tetragonal K2MnB4C4H20 in I4_1/a, tetragonal
functional: ML-r²SCAN
predicted E_gap: 3.41 eV